Output of a DFT surrogate for real and hypothetical materials (not first-principles results):

1. Pnma Sb2Se3(101) on top of P4/nmm LaOBr(001): ML-r2SCAN+rVV10 with HSE06 band edges VBO (film − the substrate) 1.81 eV
2. CaHg4 (I4/m, tetragonal), (001) surface: ML-r2SCAN workfunction 3.87 eV